ML-r2SCAN+SOC predicts that rhombohedral MgPo(YO3)2 in R-3, No. 148 has a valence-band spin-splitting coefficient α of 0.000 eV Å.
ML-r2SCAN+SOC gives monoclinic As2H6Te2 in P2_1/c, No. 14 a valence-band spin-splitting coefficient α of 0.000 eV Å.
ML-r2SCAN+SOC predicts that K2Ba9NaGaSb8 in Ibam has a valence-band spin-splitting coefficient α of 0.000 eV Å.
ML-r2SCAN+SOC gives orthorhombic Ba8Ca4Te3Se6S3 in Pmmm, No. 47 a valence-band spin-splitting coefficient α of 0.000 eV Å.
ML-r2SCAN+SOC predicts that Cs2KLiW6O20 in P-1 has a valence-band spin-splitting coefficient α of 0.000 eV Å.
ML-r2SCAN+SOC gives monoclinic AcSnF7 in P2_1, No. 4 a valence-band spin-splitting coefficient α of 0.096 eV Å.
ML-r2SCAN+SOC gives rhombohedral CsRbGa2Cl8 in R-3, No. 148 a valence-band spin-splitting coefficient α of 0.000 eV Å.
ML-r2SCAN+SOC gives rhombohedral AsPbF6 in R-3, No. 148 a valence-band spin-splitting coefficient α of 0.000 eV Å.
ML-r2SCAN+SOC predicts that orthorhombic SrLaAgSe3 in Cmcm, No. 63 has a valence-band spin-splitting coefficient α of 0.000 eV Å.
ML-r2SCAN+SOC gives monoclinic C20H14F2N2 in P2_1/c, No. 14 a valence-band spin-splitting coefficient α of 0.000 eV Å.
ML-r2SCAN+SOC gives orthorhombic BiVS4 in Cmcm, No. 63 a valence-band spin-splitting coefficient α of 0.000 eV Å.
ML-r2SCAN+SOC gives monoclinic PSe in C2/m, No. 12 a valence-band spin-splitting coefficient α of 0.000 eV Å.